Surrogate-model predictions for possibly hypothetical materials (not first-principles results)

Calculations on MgAg₂Au₉ (space group P4/mmm, #123) with ML-r2SCAN yield a figure of merit ρ_0λ of 10.7 ×10⁻¹⁶ Ω m².

With ML-r2SCAN, we obtain for SrY₂Au₃ (space group P4/mmm, #123) a Debye characteristic temperature of 194 K.